# Values estimated by a neural network for materials that may not exist (not calculations)

ML-DFT (r2SCAN) predicts that Cs2PuVPO8 [I222] has a ΔE to next VB (same spin) of 0.034 eV. ML-r²SCAN+U gives Ni2CeTlF8 [I422] a ΔE to next VB (same spin) of 1.941 eV. ML-r²SCAN+U predicts that Ba2MnMoO6 [P-3m1] has a ΔE to next VB (same spin) of 0.022 eV. ML-r²SCAN+U+rVV10 gives WUI3O3 [P21/c] a ΔE to next VB (same spin) of 0.010 eV.